Estimates, from a fitted model

# ML-estimated lattice thermal conductivity [W m⁻¹ K⁻¹]
Yb3Ga4 2.77
PrCo1.8Sb0.2As1.8 4.50
Hg2EuSb2 0.91
Al2Mg2Mn 4.41
RhPdGa6 1.36
BaMg2As2 5.1
MoTiP 15.3
silver phosphide 0.88
Sb3Cu3In 2.05
RbTb2Ag3S5 1.02
Ga4Rh4Ba3 2.14
CoErSb 3.47
TaZnCo 8.1
cubic CuInCdS3 (No. 216) 3.78
Ag2BaSe2 0.81
OsSn3 2.20